# Predictions of a model fitted to DFT for known or invented materials (not first-principles results)

With ML-r2SCAN meta-GGA, we obtain for Ni2Au2In3 (space group C2/m) an imaginary part of the interband dielectric function at 1.25 eV of 27.